Calculated results with some random noise added

monoclinic hafnium oxide, indium atom occupying a hafnium lattice site (In(Hf)) by approximate HSE06 (remark: the host may rearrange around In_Hf(+1)) => (+/0) donor level above the valence band 0.23 eV
4H-silicon carbide in P6₃mc, #186, germanium–oxygen defect pair (Ge(Si)–Oᵢ) by approximate HSE06 => (+/0) donor level above the valence band -0.08 eV